## Zn(0001) deposited on LaPO₄(010)
ML-r2SCAN+rVV10 results
remark: this method failed a lab check
work of adhesion Wad (at most 2γ_metal): 0.42 J m⁻²

## Pt(001) deposited on YB-terminated YB₂(112̄1)
ML-r2SCAN+rVV10 results
remark: this method failed a lab check
work of adhesion Wad (at most 2γ_metal): 4.8 J m⁻²

## Pd(001) on Ta2C(01−12) (anti-CdI2 structure)
ML-r2SCAN+rVV10 results
remark: this method failed a lab check
work of adhesion Wad (at most 2γ_metal): 4.3 J m⁻²

## Al(111) deposited on quartz-structured SiO₂(0001)
ML-r2SCAN+rVV10 results
remark: this method failed a lab check
work of adhesion Wad (at most 2γ_metal): 0.23 J m⁻²

## Ga(010) on Ta-ended Ta2AlC(0001) (211 MAX structure)
ML-r2SCAN+rVV10 results
remark: this method failed a lab check
work of adhesion Wad (at most 2γ_metal): 2.6 J m⁻²

## Rh(111) deposited on CoSi(110)
ML-r2SCAN+rVV10 results
remark: this method failed a lab check
work of adhesion Wad (at most 2γ_metal): 4.3 J m⁻²

## Ni(111) deposited on NbC(110)
ML-r2SCAN+rVV10 results
remark: this method failed a lab check
work of adhesion Wad (at most 2γ_metal): 4.4 J m⁻²

## Fe(110) deposited on polar orthorhombic hafnia-structured ZrO₂(100)
ML-r2SCAN+rVV10 results
remark: this method failed a lab check
work of adhesion Wad (at most 2γ_metal): 1.9 J m⁻²

## NiAl(110) on Ti-ended Ti5Si3(0001) (Mn5Si3 structure)
ML-r2SCAN+rVV10 results
remark: this method failed a lab check
work of adhesion Wad (at most 2γ_metal): 3.0 J m⁻²

## Fe(110) on BaO(001) (rock salt structure)
ML-r2SCAN+rVV10 results
remark: this method failed a lab check
work of adhesion Wad (at most 2γ_metal): 1.1 J m⁻²

## Li(110) deposited on Si-terminated La₂SiO₅(010)
ML-r2SCAN+rVV10 results
remark: this method failed a lab check
work of adhesion Wad (at most 2γ_metal): 0.9 J m⁻²

## Ni(001) deposited on HfN(001)
ML-r2SCAN+rVV10 results
remark: this method failed a lab check
work of adhesion Wad (at most 2γ_metal): 3.7 J m⁻²

## In(101) deposited on Nb₂C(0001)
ML-r2SCAN+rVV10 results
remark: this method failed a lab check
work of adhesion Wad (at most 2γ_metal): 1.0 J m⁻²

## Au(111) deposited on NiGe(111)
ML-r2SCAN+rVV10 results
remark: this method failed a lab check
work of adhesion Wad (at most 2γ_metal): 2.1 J m⁻²

## TiAl(101) deposited on YVO₄(100)
ML-r2SCAN+rVV10 results
remark: this method failed a lab check
work of adhesion Wad (at most 2γ_metal): 1.3 J m⁻²

## Ni(111) on NiSi(011) (MnP structure)
ML-r2SCAN+rVV10 results
remark: this method failed a lab check
work of adhesion Wad (at most 2γ_metal): 3.7 J m⁻²

## Ta(110) deposited on MoB₂(011̄2)
ML-r2SCAN+rVV10 results
remark: this method failed a lab check
work of adhesion Wad (at most 2γ_metal): 4.9 J m⁻²

## CuZn(110) on C-ended W2C(110) (ζ-Fe2N structure)
ML-r2SCAN+rVV10 results
remark: this method failed a lab check
work of adhesion Wad (at most 2γ_metal): 2.5 J m⁻²

## Sb(0001) deposited on CoSi(001)
ML-r2SCAN+rVV10 results
remark: this method failed a lab check
work of adhesion Wad (at most 2γ_metal): 0.6 J m⁻²

## Au(111) deposited on CaZrO₃(001)
ML-r2SCAN+rVV10 results
remark: this method failed a lab check
work of adhesion Wad (at most 2γ_metal): 0.9 J m⁻²

## Pt₃Sn(111) deposited on Ti-terminated Ti₂SC(0001)
ML-r2SCAN+rVV10 results
remark: this method failed a lab check
work of adhesion Wad (at most 2γ_metal): 3.3 J m⁻²

## Nb(110) deposited on Li₂SiO₃(100)
ML-r2SCAN+rVV10 results
remark: this method failed a lab check
work of adhesion Wad (at most 2γ_metal): 0.8 J m⁻²

## Fe(110) on Y2SiO5(001) (X2 oxyorthosilicate structure)
ML-r2SCAN+rVV10 results
remark: this method failed a lab check
work of adhesion Wad (at most 2γ_metal): 1.3 J m⁻²

## Ru(0001) deposited on Li₂SiO₃(100)
ML-r2SCAN+rVV10 results
remark: this method failed a lab check
work of adhesion Wad (at most 2γ_metal): 0.6 J m⁻²

## Cu(111) deposited on NaTaO₃(010)
ML-r2SCAN+rVV10 results
remark: this method failed a lab check
work of adhesion Wad (at most 2γ_metal): 0.6 J m⁻²

## Ca(111) deposited on BaF₂(110)
ML-r2SCAN+rVV10 results
remark: this method failed a lab check
work of adhesion Wad (at most 2γ_metal): 0.5 J m⁻²

## CuPd(110) deposited on Mo₅Si₃(101)
ML-r2SCAN+rVV10 results
remark: this method failed a lab check
work of adhesion Wad (at most 2γ_metal): 3.8 J m⁻²

## La(111) on TaN(10−10) (tungsten carbide structure)
ML-r2SCAN+rVV10 results
remark: this method failed a lab check
work of adhesion Wad (at most 2γ_metal): 1.7 J m⁻²

## TiN(001) on HfO2(001) (baddeleyite structure)
ML-r2SCAN+rVV10 results
remark: this method failed a lab check
work of adhesion Wad (at most 2γ_metal): 1.3 J m⁻²

## TiN(001) deposited on La₂SiO₅(100)
ML-r2SCAN+rVV10 results
remark: this method failed a lab check
work of adhesion Wad (at most 2γ_metal): 1.1 J m⁻²

## CuZn(110) deposited on HfSiO₄(101)
ML-r2SCAN+rVV10 results
remark: this method failed a lab check
work of adhesion Wad (at most 2γ_metal): 1.1 J m⁻²

## Cd(0001) deposited on KCl(001)
ML-r2SCAN+rVV10 results
remark: this method failed a lab check
work of adhesion Wad (at most 2γ_metal): 0.27 J m⁻²